## La₄ThPo₅ (space group I4/m), V_La⁰, lanthanum chemical potential at its upper limit
ML-r2SCAN meta-GGA results
formation energy: 0.87 eV

## scandium tungsten oxide (Sc₆WO₁₂) (space group R3̄), V_W⁰, tungsten chemical potential at its upper limit
ML-r2SCAN meta-GGA results
formation energy: 15.95 eV

## Hf₆Hg₅Pd₅ intermetallic (space group P3̄1m), V_Hf⁰, hafnium chemical potential at its upper limit
ML-r2SCAN meta-GGA results
formation energy: 1.83 eV

## NaAuIn₃Pb intermetallic (space group Cmcm), V_In⁰, indium chemical potential at its upper limit
ML-r2SCAN meta-GGA results
formation energy: 0.55 eV

## TiIn₂FeSbPd₆ (space group R3m), V_Pd⁰, palladium chemical potential at its upper limit
ML-r2SCAN meta-GGA results
formation energy: 0.75 eV

## CaPd2 (space group Fd-3m), neutral Ca vacancy, Ca-rich
ML-r2SCAN meta-GGA results
formation energy: 2.63 eV

## gold platinum selenide (AuPt₂Se₄) (space group P2/m), V_Se⁰, selenium chemical potential at its upper limit
ML-r2SCAN+rVV10 results
formation energy: 2.07 eV

## Te₆Mo₄S₅O₁₅ (space group Fmm2), V_Te⁰, tellurium chemical potential at its upper limit
ML-r2SCAN meta-GGA results
formation energy: 0.32 eV

## MgZn7S8 (space group P41212), neutral Zn vacancy, Zn-rich
ML-r2SCAN meta-GGA results
formation energy: 4.58 eV

## InAs₃Au₃C₅ (space group P1̄), V_C⁰, carbon chemical potential at its upper limit
ML-r2SCAN meta-GGA results
formation energy: 2.70 eV

## BaTiO₂(O₂) (space group Pna2₁), V_O⁰, oxygen chemical potential at its upper limit
ML-r2SCAN meta-GGA results
formation energy: 0.55 eV

## erbium nickel tungsten oxide (ErNiW₂O₈) (space group P2/c), V_O⁰, oxygen chemical potential at its upper limit
ML-r2SCAN meta-GGA results
formation energy: 4.94 eV

## scandium silver carbide (Sc₃AgC) (space group I4/mcm), V_C⁰, carbon chemical potential at its upper limit
ML-r2SCAN meta-GGA results
formation energy: 1.83 eV

## γ-Ir₂Zn₁₁, V_Zn⁰, zinc chemical potential at its upper limit
ML-r2SCAN meta-GGA results
formation energy: 0.90 eV

## KAl3Mo11N16 (space group Cmcm), neutral N vacancy, N-rich
ML-r2SCAN meta-GGA results
formation energy: 1.61 eV

## BiGeNbO₆ (space group P1), V_O⁰, oxygen chemical potential at its upper limit
ML-r2SCAN+U results
formation energy: 3.83 eV

## Sc₁₅CO₆N₈ (space group Immm), V_O⁰, oxygen chemical potential at its upper limit
ML-r2SCAN meta-GGA results
formation energy: 6.43 eV

## ruthenium iridium oxide (RuIr₃O₈) (space group Immm), V_Ru⁰, ruthenium chemical potential at its upper limit
ML-r2SCAN meta-GGA results
formation energy: 4.58 eV

## indium tantalum selenide (InTa₃Se₂) (space group P4/mmm), V_Ta⁰, tantalum chemical potential at its upper limit
ML-r2SCAN meta-GGA results
formation energy: 1.19 eV

## titanium zirconium nitride (TiZr₃N₆) (space group P2₁/m), V_N⁰, nitrogen chemical potential at its upper limit
ML-r2SCAN meta-GGA results
formation energy: -0.53 eV

## HfFe₃Co₄ intermetallic (space group Im3̄m), V_Hf⁰, hafnium chemical potential at its upper limit
ML-r2SCAN meta-GGA results
formation energy: 3.16 eV

## potassium hafnium oxide (K₂HfO₃) (space group Pnma), V_O⁰, oxygen chemical potential at its upper limit
ML-r2SCAN+rVV10 results
formation energy: 6.37 eV

## La₄W₃TeO₁₆ (space group P2), V_O⁰, oxygen chemical potential at its upper limit
ML-r2SCAN meta-GGA results
formation energy: 3.47 eV

## Ta₅W₄Cr intermetallic (space group P4/mmm), V_Cr⁰, chromium chemical potential at its upper limit
ML-r2SCAN meta-GGA results
formation energy: 2.25 eV

## NiSn₂ intermetallic (space group Cmce), V_Sn⁰, tin chemical potential at its upper limit
ML-r2SCAN meta-GGA results
formation energy: 0.76 eV

## Ca₁₆AlB₇Te₈ (space group Cmcm), V_Te⁰, tellurium chemical potential at its upper limit
ML-r2SCAN meta-GGA results
formation energy: 4.29 eV

## ScGaIr₁₀Pd₂Rh₂ (space group P2/m), V_Ga⁰, gallium chemical potential at its upper limit
ML-r2SCAN meta-GGA results
formation energy: 2.62 eV

## Ba₄SbSe₂I (space group I4/mmm), V_I⁰, iodine chemical potential at its upper limit
ML-r2SCAN+rVV10 results
formation energy: 3.91 eV

## magnesium gallium sulfide (Mg₂Ga₂S₅) (space group P3̄m1), V_Ga⁰, gallium chemical potential at its upper limit
ML-r2SCAN meta-GGA results
formation energy: 3.68 eV

## Mg₆B₇Sc₁₆ (space group Fm3̄m), V_Mg⁰, magnesium chemical potential at its upper limit
ML-r2SCAN meta-GGA results
formation energy: 1.15 eV

## Cu2HgInTeSe3 (space group Cm), neutral Cu vacancy, Cu-rich
ML-r2SCAN+rVV10 results
formation energy: 0.74 eV

## CuSi4Ni3O12 (space group Fm-3m), neutral Si vacancy, Si-rich
ML-r2SCAN meta-GGA results
formation energy: 12.40 eV